Estimates from a network trained on simulations for real and hypothetical materials (not first-principles results).

At the ML-r2SCAN+rVV10 with HSE06 band edges level, Sb₂Te₂Se(0001) (R3̄m) covered by barium hexafluorotitanate (112̄0) (R3̄m) shows a valence-band offset (BaTiF₆ minus Sb₂Te₂Se) of -5.8 eV.
At the ML-r2SCAN+rVV10 level, Fr₂Ag₂ZrSe₄ in C222 shows an E_form of -1.2 eV/atom.
At the ML-r2SCAN+rVV10 with HSE06 band edges level, P42/mnm MgF2(110) on R-3m RbSmSe2(10-14) (remark: 4f levels left out) shows a valence-band offset (MgF₂ minus RbSmSe₂) of -5.7 eV.
According to ML-r2SCAN with HSE06's shift, amorphous Cu91Nb9 oxide (remark: a learned potential made the glass; this method failed a lab check) has an estimated Tauc gap of 3.3 eV.